Within ML-r2SCAN+rVV10, the (105) surface of Ca3Tm4Cd8Se6S11 (space group I4/mmm) is found to have a surface energy of 0.77 J m-2. Within ML-r2SCAN+rVV10, ScGe2SbS6 (space group R3) (temperature: 300) is found to have a mean κ_lat at 300 K with no phonon–isotope scattering (r2SCAN phonon BTE) of 3.4 W/mK. a-Al–Te–Se (19 at.% Al, 51 at.% Te and 30 at.% Se) was studied in ML-r2SCAN+D3 (remark: a learned potential made the glass), where its formation energy equals -0.25 eV atom⁻¹. amorphous boron zinc oxynitride (B0.85Zn0.15O0.867N0.372) was studied in ML-r2SCAN+rVV10 (remark: a learned potential made the glass), where its formation energy equals -1.89 eV atom⁻¹. Within ML-r2SCAN with HSE06 band edges, a TaNi2 contact to InAlAs2(001) (remark: this method failed a lab check) is found to have an E_c − E_F at the interface of 0.63 eV. Within ML-r²SCAN, a La3Sn7 contact to GaAs(110) is found to have an interfacial energy of 0.12 J m-2. Within ML-r2SCAN+rVV10, the Mg–Te antisite pair in MgHg4Te5 (space group I-4, tetragonal) (charge: 0) is found to have an energy cost of swapping two nearby atoms of 3.06 eV. Sr6Ca2Zn3CdHg4S16 (space group I-4m2, tetragonal) was studied in ML-r2SCANh, where its estimated energy band gap equals 2.35 eV. Pt3Sn(111) on C-ended W2C(110) (ζ-Fe2N structure) was studied in ML-r2SCAN+rVV10 (remark: this method failed a lab check), where its interface separation energy equals 2.92 J m-2. Aluminum on the selenium site (Al(Se)) in AlPSe4 (space group P-1, triclinic) was studied in ML-r2SCAN+rVV10 with HSE06 band edges (remark: further charges may be stable), where its (0/−) CTL above the VBM equals 1.66 eV. Within ML-r²SCAN, Nb3In on AlGaSb2(001) is found to have an interfacial energy of 0.60 J m-2. Cu(i) migration in LaYScCuSe2S2 (space group P-1, triclinic) (ion charge: 1, path: the easiest) was studied in ML-r2SCAN on a learned potential's paths, where its activation barrier for hopping equals 0.45 eV. Within ML-RPBE, SrPdAl(100) surface (space group Pbcm, orthorhombic) is found to have an oxygen adsorption energy calculated with the RPBE functional of -1.60 eV. the interface of GaAs0.5625P0.4375 with Al0.25Ga0.75P grown on GaAs0.75P0.25(001) was studied in ML-HSE06+SOC (remark: this method failed a lab check), where its barrier height for holes going from GaAs0.5625P0.4375 to Al0.25Ga0.75P equals 0.33 eV. Within ML-HSE06+SOC, Al0.25Ga0.75N/In0.0625Al0.8125Ga0.125N on GaN(0001) (remark: this method failed a lab check) is found to have a barrier height for electrons going from Al0.25Ga0.75N to In0.0625Al0.8125Ga0.125N of 0.50 eV. amorphous Hf75Y18Nb7 oxide was studied in ML-r2SCAN+rVV10 (remark: a learned potential made the glass), where its Young modulus equals 139 GPa. Y5TaN6 (space group C2/m) was studied in ML-r²SCAN, where its B_0 equals 198 GPa. the interface of In0.1875Ga0.8125As0.0625Sb0.9375 with AlAs0.4375Sb0.5625 grown on Al0.5Ga0.5As0.25Sb0.75(001) was studied in ML-HSE06+SOC (remark: this method failed a lab check), where its barrier height for electrons going from In0.1875Ga0.8125As0.0625Sb0.9375 to AlAs0.4375Sb0.5625 equals 0.25 eV. Cd(0001) on ZrO2(100) (polar orthorhombic hafnia structure) was studied in ML-r2SCAN+rVV10 (remark: this method failed a lab check), where its interface separation energy equals 0.49 J m-2. A lanthanum interstitial (La(i)) in orthorhombic perovskite LaTiO2N (space group Imma, orthorhombic) (growth conditions giving the lowest defect formation energy) was studied in ML-r2SCAN with HSE06 band edges (remark: further charges may be stable), where its formation energy with the Fermi level at midgap equals 5.97 eV. Hf6Ta3Ge4C6 (space group P-3m1, trigonal) was studied in ML-PBEsol, where its room-temperature resistivity equals 24.9 micro-ohm cm. LaZnBi2 (space group P4/nmm, tetragonal) was studied in ML-r2SCAN+rVV10, where its estimated energy band gap equals 0.00 eV. Within ML-r2SCAN+rVV10, the Rh(111)/ML GeSe junction is found to have an ideal work of separation (unrelaxed) of 2.42 J m-2. ThNiSi3(111) surface (space group Cmmm, orthorhombic) was studied in ML-r²SCAN, where its vacuum work function equals 3.79 eV.